Calculated results with some random noise added

3C-CSi, pair made of a B substitutional on C and H in an interstitial position by approximate HSE06 hybrid DFT => pairing energy (neutral defects, positive = bound) 3.47 eV
cubic diamond (C), pair made of Mg on a lattice site and S on a lattice site by approximate HSE06 hybrid DFT => pairing energy ((Mg_{C}–S_{C}) (q = +2) formed from Mg_{C} (q = 0) + S_{C} (q = +2), positive = bound) 2.37 eV
hexagonal GaN, pair made of an As substitutional on N and a Be substitutional on Ga by approximate HSE06 hybrid DFT (remark: As_N–Be_Ga can rearrange into a lower defect) => pairing energy ((As_{N}–Be_{Ga}) (q = -1) formed from As_{N} (q = 0) + Be_{Ga} (q = -1), positive = bound) 0.21 eV